# Predictions of a model fitted to DFT for known or invented materials

When amorphous Fe54Co28La12Ta6 is calculated with ML-r2SCAN meta-GGA (remark: a learned potential made the glass), the energy of formation from the elements is 0.10 eV/atom.
When amorphous Si28N30O6H36 (1.629 g/cc) is calculated with ML-r2SCAN+rVV10 (remark: a learned potential made the glass), the energy of formation from the elements is -0.80 eV/atom.